# Predictions of a model fitted to DFT for known or invented materials (not simulated directly)

According to ML-r2SCAN, Mg5Cd3Si8Sb14P2 (P1) (at 300 K) has an isotopically pure lattice thermal conductivity of 5.3 W/m·K.
At the ML-r2SCAN level, K2AsP2 (Fmmm, no. 69) (temperature: 300) shows an average lattice thermal conductivity κL at 300 K without isotope scattering (Boltzmann transport equation, r2SCAN) of 0.90 W/m·K.
At the ML-r2SCAN level, Ti2Co2PoB4O15 (P21/c, no. 14) shows an average lattice thermal conductivity κL at 300 K without isotope scattering (Boltzmann transport equation, r2SCAN) of 8.3 W/m·K.
At the ML-r2SCAN level, Sr4AlVO8 (Cmmm, no. 65) (calculated at 300 K) shows an isotopically pure lattice thermal conductivity of 6.3 W/m·K.
At the ML-r2SCAN level, Pd2GeCrO8 (Immm, no. 71) (calculated at 300 K) shows an isotopically pure lattice thermal conductivity of 31.7 W/m·K.
According to ML-r2SCAN, Mn4GeSe2 (C2/m) has an average lattice thermal conductivity κL at 300 K without isotope scattering (Boltzmann transport equation, r2SCAN) of 1.67 W/m·K.
According to ML-r2SCAN+rVV10, Cs8AgAuBr6 (Cmmm, no. 65) (calculated at 300 K) has an isotopically pure lattice thermal conductivity of 0.46 W/m·K.
According to ML-r2SCAN+rVV10, SrSi3Bi4Te13 (P3121) (at 300 K) has an isotopically pure lattice thermal conductivity of 0.47 W/m·K.
According to ML-r2SCAN+U, AlVCrBi2O7 (R3, no. 146) (calculated at 300 K) has an isotopically pure lattice thermal conductivity of 4.5 W/m·K.
According to ML-r2SCAN, Bi2TiO5 (P-1, no. 2) (calculated at 300 K) has an isotopically pure lattice thermal conductivity of 1.31 W/m·K.
According to ML-r2SCAN, ScAl3Se2O12 (Ccce, no. 68) (temperature: 300) has an average lattice thermal conductivity κL at 300 K without isotope scattering (Boltzmann transport equation, r2SCAN) of 17.4 W/m·K.
According to ML-r2SCAN+rVV10, Mg4CdS5 (P3m1, no. 156) (calculated at 300 K) has an isotopically pure lattice thermal conductivity of 12.8 W/m·K.
At the ML-r2SCAN+rVV10 level, ZnCdTeSe (Cc) (at 300 K) shows an isotopically pure lattice thermal conductivity of 5.0 W/m·K.
At the ML-r2SCAN level, Y2Al2Sn3O12 (P1, no. 1) (calculated at 300 K) shows an isotopically pure lattice thermal conductivity of 5.3 W/m·K.
At the ML-r2SCAN+rVV10 level, GaCr3S5 (P1, no. 1) (calculated at 300 K) shows an isotopically pure lattice thermal conductivity of 3.16 W/m·K.
At the ML-r2SCAN level, BaCa3(O2)4 (P2/c, no. 13) (calculated at 300 K) shows an isotopically pure lattice thermal conductivity of 3.04 W/m·K.
According to ML-r2SCAN, Mg2NCl (R-3m, no. 166) (calculated at 300 K) has an isotopically pure lattice thermal conductivity of 9.8 W/m·K.
According to ML-r2SCAN, MgSc4Al4WO16 (R-3, no. 148) (calculated at 300 K) has an isotopically pure lattice thermal conductivity of 8.0 W/m·K.
According to ML-r2SCAN+rVV10, BaZn2P2 (P-3m1, no. 164) (calculated at 300 K) has an isotopically pure lattice thermal conductivity of 6.1 W/m·K.
According to ML-r2SCAN, Bi2B8O15 (I4/mmm, no. 139) (calculated at 300 K) has an isotopically pure lattice thermal conductivity of 2.82 W/m·K.
According to ML-r2SCAN, RbMg4Tl7Si4Se16 (P4bm, no. 100) (calculated at 300 K) has an isotopically pure lattice thermal conductivity of 0.277 W/m·K.
According to ML-r2SCAN+rVV10, ErOCl (Pmmn) (at 300 K) has an isotopically pure lattice thermal conductivity of 6.9 W/m·K.
At the ML-r2SCAN+rVV10 level, Cs2LiYCl6 (Fm-3m, no. 225) (calculated at 300 K) shows an isotopically pure lattice thermal conductivity of 0.81 W/m·K.
At the ML-r2SCAN+rVV10 level, NaGaCr4S8 (P-1, no. 2) (calculated at 300 K) shows an isotopically pure lattice thermal conductivity of 4.2 W/m·K.